Surrogate-model predictions

ML-estimated r2SCAN+rVV10 predicts that Pm-3m HfRu(110) on Pm-3m CoGa(110) has a work of separation of 4.07 J/m².